These calculated values have been blurred a little, so none is exact.

The approximate DFT-HSE06 prediction for the E(0/-) - E_VBM of Ga on As's site next to Si on As's site in zinc-blende GaAs (F-43m) is 0.2 eV.
We consider the complex formed by substitutional Ca on the Zr site and substitutional N on the O site in monoclinic ZrO2, for which the approximate PBE0 E_bind (Ca(Zr)′′ + N(O)′ -> (Ca(Zr)–N(O))′′′, isolated defects minus complex) is about -0.9 eV.
System: interstitial N (N(i)) diffusion in BAs (F-43m, zinc-blende, 1- charge state); functional: approximate DFT-HSE06; three-dimensional migration energy: 1.36 eV.
For the O-decorated Σ11(113) boundary in Cu (interstitial position 1), the approximate LDA (Quantum ESPRESSO, on a learned potential's structure) grain boundary segregation energy per defect is about -0.93 eV.
The E_bind (neutral pair from neutral constituents, isolated defects minus complex) that approximate DFT-HSE06 assigns to the complex formed by substitutional N on the C site and a C vacancy in 4H-SiC is about 1.56 eV.
Modelling the SbTi–a-Al2O3 interface (remark: a learned potential made the glass) with approximate DFT-r2SCAN, one finds that the unrelaxed work of adhesion is 0.6 J m-2.
In this work, the band offset CBM(MgI2) − CBM(WSi2N4) for a vertical magnesium iodide/WSi2N4 heterostructure of monolayers at the approximate r2SCAN+rVV10 with HSE06 band edges level is about 0.49 eV.
For the φ_Bn of CuMnAs(100)/Ba3Nb2O8(01-12) (remark: this method failed a lab check: a barrier's change between two metals on one substrate), approximate r2SCAN+rVV10 with HSE06 band edges yields 1.8 eV.
Next is the Al0.4375Ga0.5625As0.5Sb0.5/GaAs1−xSbx (x = 0.625) heterojunction grown on InP(001), where approximate HSE06 + SOC puts the band offset VBM(Al0.4375Ga0.5625As0.5Sb0.5) − VBM(GaAs0.375Sb0.625) at -0.10 eV.
For the E(-/3-) - E_VBM of the complex formed by substitutional Ca on the Zr site and interstitial H in monoclinic ZrO2 (P21/c), approximate DFT-r2SCAN yields 3.67 eV.
The value we adopt for the approximate DFT-r2SCAN three-dimensional diffusion barrier (upper limit) of interstitial Sn (Sn(i)) diffusion in hafnium oxide HfO2 (P21/c, monoclinic, neutral charge state) is 2.3 eV.
Evaluating the metastable E(-/2-) - E_VBM for the complex formed by substitutional Ge on the La site and substitutional N on the O site in hexagonal La2O3 (remark: the host may rearrange around Ge_La–N_O(-2)) with approximate DFT-r2SCAN gives about 2.06 eV.
For reference, the approximate DFT-r2SCAN energy at the As site in the second atomic layer of AlAs relative to the main interface site for C in place of As at the interface of AlAs on GaAs(001) (1.56×10¹⁴ per cm²) is about -0.04 eV.
Modelling amorphous Nb1O1.82N0.45 on monolayer MoSe2 (remark: a learned potential made the glass; this method failed its lab check) with approximate r2SCAN with hybrid band edges, one finds that the CBO (Nb1O1.82N0.45 minus MoSe2) is about -0.07 eV.
In approximate DFT-r2SCAN, the ΔE (substituting for Ge in Ge atomic layer 2, relative to the main interface site) associated with Ge on (111) Si with Bi substitution for either Ge or Si at the interface (sheet concentration of 1.95×10¹⁴ atoms/cm²) is about 0.12 eV.
Within approximate DFT-r2SCAN, the impurity-vacancy binding energy (positive for attraction) for vacancy-mediated Sn diffusion on the Pt sublattice in Pt (Fm-3m, fcc) comes to about 0.11 eV.
